Task: estimate the ML-r2SCAN meta-GGA result for Mg3NiAg2Rh in Cmmm.
Answer: reflectance at a wavelength of 650 nm 67.8 %

Q: What does ML-r2SCAN shifted to the HSE06 gap give for trigonal LuTaTiSiO8 in P-31c, no. 163?
A: The real part of the complex refractive index at 589 nm is 2.10.

Q: What does ML-r2SCAN meta-GGA give for Cu4Ti11S24 in R-3?
A: The density ρ is 3.52 g/cm^3.

Q: What does ML-r2SCAN+rVV10 give for trigonal TlBaSbBr6 in P-31c, no. 163?
A: The E(VB) − E(VB−1) is 0.124 eV.